# Properties predicted by machine learning for possibly hypothetical materials

We ran ML-r²SCAN+rVV10 on AlGaN2(110) [Pmc2_1] [wurtzite (10-10)] with a BaCu2S2(101) [Pnma] overlayer, coincidence cell 3 (remark: this method failed a lab check) and found that its work of separation W_sep is 1.3 J m-2. We ran ML-r²SCAN+rVV10 on C2/m CuAl(001) on Fm-3m BaS(100) (remark: this method failed a lab check) and found that its work of separation W_sep is 1.0 J m-2. We ran ML-r²SCAN+rVV10 on Fm-3m RbF(100) on Fm-3m Cu(110), fit 4 (remark: this method failed a lab check) and found that its work of separation W_sep is 0.6 J m-2. When Bi2O2Se(101) [I4/mmm] with a Co(0001) [P6_3/mmc] overlayer, coincidence cell 4 is calculated with ML-r²SCAN+rVV10 (remark: this method failed a lab check), the work of separation W_sep is 1.2 J m-2. When Bi2O2Se(101) [I4/mmm] with a V(110) [Im-3m] overlayer, coincidence cell 2 is calculated with ML-r²SCAN+rVV10 (remark: this method failed a lab check), the work of separation W_sep is 3.1 J m-2. We ran ML-r²SCAN+rVV10 on I4/mcm W2B(001) on P63/mmc WSe2(0001) (remark: this method failed a lab check) and found that its work of separation W_sep is 1.4 J m-2. We ran ML-r²SCAN+rVV10 on SiO2(10-11) [P3_221] with a KCl(110) [Fm-3m] overlayer, coincidence cell 2 (remark: this method failed a lab check) and found that its work of separation W_sep is 1.2 J m-2. When AlSb(110) [F-43m] with a Co2FeAl(110) [Fm-3m] overlayer is calculated with ML-r²SCAN+rVV10 (remark: this method failed a lab check), the work of separation W_sep is 2.2 J m-2. When Pnma CoB(110) on Pnma BaCO3(001) is calculated with ML-r²SCAN+rVV10 (remark: this method failed a lab check), the work of separation W_sep is 0.8 J m-2. When Ca3VN3(001) [Cmcm] with a BaZnF4(010) [Cmc2_1] overlayer is calculated with ML-r²SCAN+rVV10 (remark: this method failed a lab check), the work of separation W_sep is 1.0 J m-2. When Lu2O3(110) [Ia-3] with a W5Si3(110) [I4/mcm] overlayer is calculated with ML-r²SCAN+rVV10 (remark: this method failed a lab check), the work of separation W_sep is 1.9 J m-2. When ScB2(11-20) [P6/mmm] with a Ni(100) [Fm-3m] overlayer is calculated with ML-r²SCAN+rVV10 (remark: this method failed a lab check), the work of separation W_sep is 4.4 J m-2. We ran ML-r²SCAN+rVV10 on Na(100) [Im-3m] with a CrB4(100) [Pnnm] overlayer (remark: this method failed a lab check) and found that its work of separation W_sep is 1.9 J m-2. We ran ML-r²SCAN+rVV10 on Na3PaF8(001) [I4/mmm] with a ScPd3(100) [Pm-3m] overlayer (remark: this method failed a lab check) and found that its work of separation W_sep is 0.8 J m-2. When GeO2(100) [P4_2/mnm] with a Pt(111) [Fm-3m] overlayer, coincidence cell 2 is calculated with ML-r²SCAN+rVV10 (remark: this method failed a lab check), the work of separation W_sep is 0.8 J m-2. When SrAs(10-10) [P-62m] with a MgO(100) [Fm-3m] overlayer is calculated with ML-r²SCAN+rVV10 (remark: this method failed a lab check), the work of separation W_sep is 0.7 J m-2.